ML-PBEsol predicts that Y2InThC2 (space group R-3m) has a compression modulus of 83 GPa. ML-r²SCAN+rVV10 gives a hexagonal ScB2(10-11)/monoclinic Bi2In4S9(101) junction, coincidence cell 3 (remark: this method failed a lab check) an ideal work of separation (W_sep) of 1.38 J/m2. ML-HSE06 + spin-orbit coupling gives the ZnCdSe (Zn fraction 0.8125)–Al0.875Ga0.125As0.4375Sb0.5625 heterointerface, (001) orientation, at the in-plane lattice constant of GaAs0.3125Sb0.6875 (remark: this method failed a lab check) a valence-band edge of the first layer above that of the second layer of -0.88 eV. ML-r2SCAN predicts that Mg2IrGe (space group P6_3/mmc) has a compression modulus of 113 GPa. ML-r2SCAN predicts that SrPd4Zn8 (space group I4/mmm) has a shear modulus μ of 34.8 GPa. ML-r2SCAN gives Cu4Sn8Ge3Ru3S17O (space group P1) a shear modulus μ of 32.5 GPa. ML-r²SCAN+rVV10 gives C30H41KO6Si (space group R3m) an estimated band gap of 3.86 eV. ML-r²SCAN+rVV10 with HSE06 band edges gives Ir(001) on a BaSO4(001) substrate a φBn of 4.63 eV. ML-r²SCAN+rVV10 gives 1L-ZrS3/Bi(01-12) a Wad (unrelaxed) of 0.33 J/m2. ML-r2SCAN predicts that NiZn3Si4 (space group P3m1) has a ρ(300 K) of 16.7 micro-ohm cm. ML-r²SCAN+U+rVV10 and HSE06 gives Co(AsF4)2 (space group C2/c) an εs of 5.33. ML-r²SCAN+rVV10 with HSE06 band edges predicts that Ama2 Sr2SnS4(010) on P-3m1 SrZn2P2(10-11), fit 2 has a valence-band edge of the film above that of the substrate of -1.99 eV. ML-r2SCAN gives the (10-1) face of SrGd4Mg2Ge2S10O3 (space group C2/c) a VBM depth below vacuum of 5.81 eV. ML-r2SCAN predicts that amorphous SiO2/HfO2 with an oxide layer of 75% La and 25% Li (remark: a learned potential made the glass; this method failed a lab check; the HfO2 is largely crystalline) has a ΔVt of -0.745 V. ML-r²SCAN+rVV10 gives ordered Ba2.5Ca0.5Sb2 (space group C2/m) a compression modulus of 26.1 GPa. ML-r²SCAN+U gives a neutral Sr vacancy in Sr4La2Ti6Ni2O21 (space group Cmmm) (Sr-rich) a formation enthalpy of 8.65 eV.